Estimates, from a fitted model

# ML-estimated Debye temperature [kelvin]; ML-estimated incompressibility [gigapascals]; ML-estimated melting temperature [K]; ML-estimated volume per atom [Å³]; ML-estimated formation energy [eV/atom]
B0.94CePt1.06: 240 130 1828 17.26 -0.86
SbIn3: 140 40 497 27.0 -0.06
La2Cu0.8Li0.2SbS5: 280 64 1349 22.2 -1.56
Rb2Mn2Cr3O12: 290 30 1134 15.89 -1.98
Mo5BSi2: 530 270 2403 13.30 -0.42
hexagonal NbTeS (P6_3/mmc, hexagonal): 210 46 1426 22.7 -0.86
Nb3GaN3: 530 240 1982 11.93 -1.07
Mn2.5Fe0.58Si0.42P0.5: 460 130 1429 11.97 -0.36
As3.6P0.4Se3: 170 17 560 26.7 -0.10
AuCuNiGePt: 240 170 1083 13.98 -0.19
Ta6Hg5: 230 150 1636 18.89 0.08
Sr2CuTe0.78W0.22O6: 400 130 1745 12.47 -2.24
Nb3NB6: 790 290 2750 9.06 -0.77
CeSnSb2: 210 58 1420 28.8 -0.75
CaFe13: 410 130 1541 13.14 0.03
tetragonal TbCoAl4Si2 (P4/mmm, tetragonal): 490 100 1454 17.05 -0.52
BaSi2Cu2: 340 69 1369 19.26 -0.34
Nb3Ru: 390 220 2203 16.73 -0.23
Ba2ZnTe0.5W0.5O6: 350 130 1783 13.72 -2.52
Eu2Cu3(SO)2: 280 90 1514 15.52 -1.73
Pr2Co12Bi7: 240 110 1255 17.34 -0.12
GdSiIr: 280 140 2137 18.25 -1.06
Na0.8K0.2Cl: 290 24 992 24.2 -2.16
Au0.2Pd0.8Te2: 200 63 981 24.5 -0.26
Cu5As3O12F: 410 90 1192 11.83 -1.26
Cs3Fe2Hg2I4Cl9: 120 13 613 33.3 -1.21
tetragonal Ge0.7Rh0.3 (P4_2/mnm, tetragonal): 370 150 1266 16.20 -0.36
SrCu2As1.76Sb0.24: 230 64 1260 19.40 -0.59
Er3KBi5: 150 48 1357 30.6 -0.74
Ca3NiRhO6: 420 130 1706 11.91 -2.30
Ga5Ag: 250 64 448 18.36 -0.02
Nb2Ge0.65P0.35C: 490 210 2414 13.76 -0.71